Crystal & Space group & Functional & Plasma frequency [eV] \\
\hline
La₂PdCu₂ & C2/m & ML-r²SCAN & 2.92 \\
CoAs₃Pd₆Pt₆ & P2/m & ML-r²SCAN & 3.75 \\
SrNiRhP2 & Cmmm & ML-r²SCAN & 3.93 \\
NiIrCuSn & F4̄3m & ML-r²SCAN & 5.75 \\